Machine-learning estimates, not calculations

{"formula": "hexagonal Mg(10-11) covered by cubic FeCo(110)", "xc": "ML-predicted r2SCAN+rVV10", "work of separation [J/m^2]": 2.76}
{"formula": "P4/nmm Ta2Se(001) on Fddd TiSi2(111)", "xc": "ML-predicted r2SCAN+rVV10", "work of separation [J/m^2]": 0.45}
{"formula": "trigonal BiPO4(10-10) covered by orthorhombic BaAg2(011)", "xc": "ML-predicted r2SCAN+rVV10", "remark": "this method failed a lab check: work of separation", "work of separation [J/m^2]": 1.35}
{"formula": "tetragonal HgCdTe2(100) [zincblende (110)] covered by tetragonal Mo2B(101)", "xc": "ML-predicted r2SCAN+rVV10", "remark": "this method failed a lab check: work of separation", "work of separation [J/m^2]": 2.02}